A fitted model's guesses (not simulated directly)

Task: estimate the ML-r2SCAN+rVV10 with HSE06 band edges result for S on W's site in WMoS4 (P-6m2) (in the growth that favours it most) (remark: further charges may be stable).
Answer: defect formation energy at mid-gap 3.49 eV

Q: What does ML-r2SCAN with HSE06 band edges give for a zirconium dopant on a scandium site (Zr$_{Sc}$) in CaFe2O4-type O$_{4}$Sc$_{2}$Sr (Δμ at the growth limit of lowest defect ΔH$_{f}$) (remark: further charges may be stable)?
A: The defect formation energy at mid-gap is -1.50 eV.

Task: estimate the ML-r2SCAN+rVV10 with HSE06 band edges result for a tellurium interstitial (Te$_{i}$) in Mg$_{3}$SeTe$_{2}$ (Cc) (Δμ at the growth limit of lowest defect ΔH$_{f}$) (remark: further charges may be stable).
Answer: defect formation energy at mid-gap 1.99 eV

Q: What does ML-r2SCAN with HSE06 band edges give for antisite selenium on the zinc sublattice (Se$_{Zn}$) in Be$_{2}$Se$_{3}$Zn (Cc) (Δμ at the growth limit of lowest defect ΔH$_{f}$) (remark: further charges may be stable)?
A: The defect formation energy at mid-gap is 2.42 eV.

Task: estimate the ML-r2SCAN with HSE06 band edges result for O on S's site in Ag3Cu3P2S8 (P1) (in the growth that favours it most) (remark: further charges may be stable).
Answer: defect formation energy at mid-gap 0.49 eV

Q: What does an ML model of the study of a defect (r2SCAN, against HSE06's band edges) give for a chlorine interstitial defect (Cl$_{i}$) in GdNbO$_{4}$ (Pmmm) (remark: further charges may be stable)?
A: The defect formation energy E$_{f}$ (E$_{F}$ at midgap, most favorable chemical potentials) is 4.08 eV.

Q: What does ML-r2SCAN with HSE06 band edges give for an oxygen monovacancy (V$_{O}$) in BiNa$_{2}$O$_{6}$Sb (R3) (Δμ at the growth limit of lowest defect ΔH$_{f}$) (remark: further charges may be stable)?
A: The defect formation energy at mid-gap is 0.96 eV.

Q: What does ML-r2SCAN+rVV10 with HSE06 band edges give for Te on Cd's site in Cd3Te2S (Cc) (in the growth that favours it most) (remark: further charges may be stable)?
A: The defect formation energy at mid-gap is 1.65 eV.

Task: estimate the ML model of the study of a defect (r2SCAN, against HSE06's band edges) result for S vacancy in AlIn2CuSi2S9 (P63mc) (remark: further charges may be stable).
Answer: defect formation energy E$_{f}$ (E$_{F}$ at midgap, most favorable chemical potentials) 1.44 eV

Q: What does an ML model of the study of a defect (r2SCAN+rVV10, against HSE06's band edges) give for a carbon interstitial defect (C$_{i}$) in Ca$_{2}$CdS$_{2}$Se (Cmc2$_{1}$) (remark: further charges may be stable)?
A: The defect formation energy E$_{f}$ (E$_{F}$ at midgap, most favorable chemical potentials) is 4.71 eV.

Task: estimate the ML model of the study of a defect (r2SCAN, against HSE06's band edges, with one trapped carrier's self-interaction removed) result for a magnesium dopant on a thulium site (Mg$_{Tm}$) in N$_{3}$TmW (C2/c) (remark: further charges may be stable).
Answer: defect formation energy E$_{f}$ (E$_{F}$ at midgap, most favorable chemical potentials) 2.25 eV

Task: estimate the ML-r2SCAN+rVV10 with HSE06 band edges result for a praseodymium dopant on a magnesium site (Pr$_{Mg}$) in BaMg$_{2}$Sb$_{2}$ (P$\bar{3}$m1) (Δμ at the growth limit of lowest defect ΔH$_{f}$) (remark: further charges may be stable).
Answer: defect formation energy at mid-gap 0.88 eV